ML estimates

TiP2O6F2 in #164; ML-r²SCAN; total (electronic + ionic) dielectric constant 9.4
beryllium silicate in #62; ML-HSE06; total (electronic + ionic) dielectric constant 5.80
H18C10S4N4O9 in #2; ML-r2SCAN and r2SCAN+rVV10; total (electronic + ionic) dielectric constant 4.59
MnCu2SiSe4 in #121; ML-r2SCAN and HSE06; total (electronic + ionic) dielectric constant 9.1
Ac2P4W4O21 in #194; ML-PBEsol+U; total (electronic + ionic) dielectric constant 10.7
Cu7La21Ba2S38 in #193; ML-r2SCAN and r2SCAN+rVV10; total (electronic + ionic) dielectric constant 18.3
Sn3K2CsF9 in #6; ML-r²SCAN; total (electronic + ionic) dielectric constant 9.7
Gd6Tb3BrCl2O12 in #143; ML-r²SCAN; total (electronic + ionic) dielectric constant 16.7